ML-r²SCAN predicts that monoclinic Na3CeMg2S6 [C2/m] has an energy of formation of -1.6 eV per atom. ML-r²SCANh gives ZnTiO3 [R3c] an estimated band gap of 4.3 eV. ML-r²SCAN gives monoclinic NaLiRh5Au5In20 [Cm] an estimated band gap of 0.0 eV. ML-r²SCAN with HSE06 band edges gives a F vacancy in orthorhombic Bi3TiF13 [Cmcm] (remark: further charges may be stable) a transition level above valence band (+1/0) of 4.0 eV. ML-HSE06 gives monoclinic Ca2CoTaO6 [P21/m] (remark: without LO-TO splitting) a top optical phonon of 865 cm⁻¹. ML-r²SCAN+rVV10 with HSE06 band edges gives a hexagonal gallium nitride (11-20)/cubic gallium arsenide (110) heterostructure a valence offset (film less substrate) of -1.6 eV. ML-r²SCAN, averaged at 300 K, over all directions predicts that CaTi3Co3O11 [R-3] has a mean hole mass of 10 mₑ. ML-HSE06 predicts that triclinic Mg2Si4Sn7C5 [P-1] has an electronic permittivity of 13. ML-r²SCAN gives the Pt(O) alloy at 550 K a free energy of segregation to grain boundaries of -0.5 eV. ML-r²SCAN predicts that largely disordered HfNi on amorphous ZrO2 (remark: a learned potential made the glass) has a unrelaxed work of separation of 4.5 J/m². ML-HSE06 gives tetragonal LaAuOSe [P4bm] an electronic permittivity of 7.1. ML-r²SCAN+rVV10 predicts that amorphous S-Sb-As-Ge (22 at.% Sb, 13 at.% As and 4 at.% Ge, balance S) (remark: a learned potential made the glass) has a Young's modulus of 17 GPa. ML-r²SCAN gives monoclinic Zr2Ti2SiGeO4 [Cm] a bulk modulus of 151 GPa. ML-r²SCAN+rVV10 predicts that amorphous Zn42Sb34Ga24 oxide (remark: a learned potential made the glass) has a density of 5.7 g/cm³. ML-r²SCAN predicts that BaVO2(PO4) [P21/c] (at 300 K) has an isotopically pure lattice thermal conductivity of 1.6 W/(m K). ML-r²SCAN predicts that L21 Co2FeGa has a mean linear thermal expansion at 300 K of 10 ppm/K. an ML model of a dielectric-dependent hybrid + SOC gives the lead titanate–yttrium indium oxide heterointerface, (001) orientation, at the in-plane lattice constant of SrTiO3 (remark: this method failed a lab check) an electron barrier from the first layer into the second of 1.6 eV. ML-r²SCAN gives orthorhombic Ni2Pd4GaMn5 [Pmn21] an estimated band gap of 0.0 eV. ML-r²SCAN+rVV10 predicts that amorphous S61Ti39 oxide (remark: a learned potential made the glass) has a formation energy of -2.3 eV/atom. ML-r²SCAN+rVV10 gives a film of Cu3Au (111) on titanium nitride (001) (remark: this method failed a lab check) a work of separation of 1.8 J/m². an ML model of an optimally tuned hybrid with spin-orbit coupling gives monoclinic K3Y2BiO6 [Cm] an estimated band gap of 4.5 eV. ML-r²SCAN gives BiPo2O5F [P3m1] a mean electron mass of 0.5 electron masses. ML-r²SCAN+rVV10 gives 1L gallium telluride/scandium (10-10) a unrelaxed work of separation of 4.8 J/m². ML-r²SCAN predicts that the (11-20) surface of SnSiF6 [R-3m] has a surface energy of 0.2 J/m². ML-r²SCAN+rVV10 with HSE06 band edges predicts that 1L molybdenum diselenide/hafnium (0001) (remark: this method failed a lab check) has an electron barrier of 0.8 eV. ML-r²SCAN+rVV10 gives HfTl2Zn3Ag2Te7 [P42/mcm] a bulk modulus of 31 GPa. ML-r²SCAN+rVV10 predicts that orthorhombic FeAsTe [Pbca] has a mean lattice thermal conductivity with one isotope of each element at 300 K by the Boltzmann equation in r2SCAN of 18 W/(m K). ML-r²SCAN gives K3Ag3IrF12 [I4/mmm] a plasma frequency of 0.9 eV. ML-r²SCAN predicts that orthorhombic FrGaSiS4 [Pnma] (T = 300 K) has an isotopically pure lattice thermal conductivity of 1.0 W/(m K). ML-r²SCAN with HSE06 band edges predicts that germanium (110) contacted by ditungsten boride (remark: this method failed a lab check) has an electron barrier of 0.5 eV. ML-r²SCAN gives the (111) face of cubic ScWRu2 [Fm-3m] a work function of 3.2 eV. ML-r²SCAN predicts that double perovskite Ca2GaNbO6 has a bulk modulus of 182 GPa.